Machine-learning estimates, not calculations

estimated r2SCAN+rVV10 predicts that the scandium monosilicide (001)/Ti5Si4(001) interface has a work of separation of 2.7 J/m^2. estimated r2SCAN+rVV10 gives the ruthenium dioxide (110)/monoclinic molybdenum ditelluride (001) interface a work of separation of 0.7 J/m^2.